Estimated by a model fitted to DFT

Compound; Method; Work of separation [J/m²]
Fm-3m AcH2(111) on C2/m NbTe2(20-1); ML-r2SCAN+rVV10; 1.2
Ni₃Sn₄(20-1) on a Mo₃Al₂C(110) substrate; ML-r2SCAN+rVV10; 3.01